Estimated by a model fitted to DFT

## monoclinic HfO2 (space group P21/c), Lu on Hf's site next to N on O's site
estimated hybrid DFT (HSE06) results
remark: shallow levels aren't counted
(+/2-) defect level above the top of the valence band: 2.08 eV

## monoclinic ZrO2, silver–barium defect pair (Ag_{Zr}–Ba_{Zr})
ML-predicted hybrid DFT (HSE06) results
E_bind (positive = bound) for Ag_{Zr}^{0} + Ba_{Zr}^{0} -> (Ag_{Zr}-Ba_{Zr})^{0}: 1.37 eV

## wurtzite BeO (space group P63mc, hexagonal), P_{i} diffusion, -1 charge state
ML-estimated DFT (r2SCAN) results
migration barrier: 1.52 eV

## fcc Ni (space group Fm-3m, cubic), v_{Ni}-mediated Sc_{Ni} diffusion
surrogate DFT (r2SCAN) results
migration barrier: 1.34 eV

## ordered Hf0.5Zr0.5O2 (space group Pc, monoclinic), carbon–manganese defect pair (C_{O}–Mn_{Hf}), alloy with ordered site occupancy
ML-hybrid DFT (HSE06) results
remark: shallow levels aren't counted
(0/-) defect level above the top of the valence band: 3.64 eV

## α-quartz GeO2, boron–lithium defect pair (B_{Ge}–Li_{i})
ML-predicted hybrid DFT (HSE06) results
remark: shallow levels aren't counted
(+/0) defect level above the top of the valence band: 0.8 eV

## 4H-SiC, magnesium–oxygen defect pair (Mg_{Si}–O_{Si})
estimated hybrid DFT (HSE06) results
remark: shallow levels aren't counted
(+/0) defect level above the top of the valence band: 0.43 eV

## diamond cubic Si (space group Fd-3m), Ga on Si's site next to interstitial K
surrogate hybrid DFT (HSE06) results
E_bind (positive = bound) for Ga_{Si}^{-} + K_{i}^{+} -> (Ga_{Si}-K_{i})^{0}: 0.6 eV

## alpha-Al2O3, vacancy–chromium defect pair (v_{Al}–Cr_{i})
surrogate hybrid DFT (HSE06) results
remark: shallow levels aren't counted
(2-/3-) defect level below the bottom of the conduction band: 1.06 eV

## sphalerite ZnTe, carbon–chlorine defect pair (C_{Te}–Cl_{Te})
surrogate hybrid DFT (HSE06) results
E_bind (positive = bound) for Fermi level in the middle of the gap: 0.67 eV

## rhombohedral perovskite LaAlO3, boron–scandium defect pair (B_{Al}–Sc_{Al})
ML-hybrid DFT (HSE06) results
remark: shallow levels aren't counted
(2+/+) defect level above the top of the valence band: 0.37 eV

## sinoite (Si2N2O), fluorine–nickel defect pair (F_{O}–Ni_{i})
ML-predicted hybrid DFT (HSE06) results
E_bind (positive = bound) for F_{O}^{-} + Ni_{i}^{0} -> (F_{O}-Ni_{i})^{-}: 0.73 eV

## zinc-blende GaAs, potassium–sodium defect pair (K_{Ga}–Na_{Ga})
ML-predicted hybrid DFT (HSE06) results
E_bind (positive = bound) for K_{Ga}^{0} + Na_{Ga}^{0} -> (K_{Ga}-Na_{Ga})^{0}: 0.94 eV

## beta-Ga2O3 (space group C2/m, monoclinic), rhenium–lithium defect pair (Re_{Ga}–Li_{i})
ML-predicted hybrid DFT (HSE06) results
remark: shallow levels aren't counted
(3+/2+) defect level above the top of the valence band: 2.13 eV

## zinc-blende Si0.5Ge0.5, beryllium–vacancy defect pair (Be_{Ge}–v_{Ge}), alloy with ordered site occupancy
surrogate hybrid DFT (HSE06) results
remark: shallow levels aren't counted
(-/2-) defect level below the bottom of the conduction band: 0.7 eV

## rutile SnO2 (space group P42/mnm), Zn on Sn's site next to interstitial vanadium (V, which isn't a vacancy)
ML-predicted hybrid DFT (HSE06) results
remark: shallow levels aren't counted
(2+/+) defect level above the top of the valence band: 0.25 eV